ML estimates for real and hypothetical materials (not calculations)

## monoclinic Li2S2SeTe in #9, (010) facet, from the bulk band edges
ML-DFT-HSE06 results
ionization potential: 6.04 eV

## tetragonal FeH2N2RuTh2 in #139
ML-DFT-r2SCAN results
estimated band gap: 0.00 eV

## tetragonal GeO12Si3Y3 in #99
ML-DFT-r2SCAN results
low-frequency dielectric constant: 10.8

## a-Si-Mg-Ti-O (cation ratio Si:Mg:Ti = 48:47:5)
an ML model of a learned potential results
density: 2.63 g/cm³